Machine-learning estimates, not calculations

At the surrogate r²SCAN+rVV10 level, C2/m TaSb2(20-1) on P63/mmc Os(10-10) shows an interface separation energy of 2.9 J/m2.
According to surrogate r²SCAN+rVV10, the Zr (0001)/Si-ended A15-structured Mo₃Si (110) interface (remark: this method has passed no lab check, and failed one on pairs that react) has a work of interfacial separation per unit area of 4.1 J/m2.